Properties predicted by machine learning for materials that may not exist (not calculations)

Crystal & Symmetry & Theory & Result \\
\hline
Ba$_2$CoZr$_3$F$_{20}$ & P1 & ML-r²SCAN shifted to the HSE06 gap & birefringence Δn at 589 nm 0.047 \\
Nb3GeB & Cmcm & ML-r²SCAN & absorptive part of the interband relative permittivity at 1.5 eV 27.1 \\